Neural-network predictions for real and hypothetical materials

ML-hybrid DFT (HSE06) gives NaNi2AtO6 (space group R3, rhombohedral) an estimated band-gap energy of 1.58 eV. ML-r2SCAN+rVV10 with HSE06 band edges predicts that V(110) on GaN(10−10) (wurtzite structure) has an Ec − EF at the interface of 0.95 eV. ML-DFT-PBEsol gives La4IrCu2Si3HCl (space group R3m, rhombohedral) a bulk modulus K of 78 GPa. ML-DFT (r2SCAN) gives Au2AsP3 (space group P2_1, monoclinic) an estimated band-gap energy of 0.07 eV. ML-r2SCAN+rVV10 gives Pb(001) on TiO2(101) (rutile structure) (remark: this method failed a lab check) an interface separation energy of 0.45 J m-2. ML-DFT (r2SCAN) predicts that Na2ZrTeO6 (space group R3, rhombohedral) (remark: without LO-TO splitting) has an ω_max(Γ) of 752 cm⁻¹. ML-r2SCAN+rVV10 gives the calcium disilicide (11-22) surface (space group P6/mmm, hexagonal) an electron work function of 3.75 eV. ML-r2SCAN with HSE06's shift predicts that Nb20.1Al11.8O68.1 glass (remark: a learned potential made the glass; this method failed a lab check) has an estimated Tauc gap of 4.31 eV. ML-DFT (r2SCAN) gives the neutral Vac_Si defect in PtSiO4 (space group P-1, triclinic) (Si-rich) a formation enthalpy of 11.72 eV. ML-DFT (r2SCAN) predicts that the ScCo6Ge4 (0001) surface (space group P-6m2, hexagonal) has an electron work function of 4.26 eV. ML-DFT (r2SCAN) predicts that the (10-13) surface of Re4Tc2Bi3 (space group P3m1) has an E_surf of 0.47 J m-2. ML-HSE06 + SOC gives the In0.6875Ga0.3125As–In0.125Al0.875As0.9375Sb0.0625 heterointerface, strained to Si (110) (remark: this method failed a lab check) an Ev(In0.6875Ga0.3125As) - Ev(In0.125Al0.875As0.9375Sb0.0625) of 0.55 eV. ML-r2SCAN+rVV10 gives Cu2PtBr6 (space group P2_1/c, monoclinic) a valence-band hole effective mass of 4.8 m_e. ML-DFT (r2SCAN) predicts that zirconium-copper-tantalum-molybdenum glass (48 at.% Zr, 22 at.% Cu, 21 at.% Ta and 9 at.% Mo) (remark: a learned potential made the glass; the modulus is about 15% above a fully relaxed glass's) has a Young's modulus of 82 GPa. ML-DFT (r2SCAN) gives the SrLaZnNpO6 (0 1 0) surface (space group Pc, monoclinic) an ionization potential of 4.65 eV. ML-r2SCAN+rVV10 gives Cu(001) in contact with Mo2N(101) (remark: this method failed a lab check) an interface separation energy of 2.96 J m-2.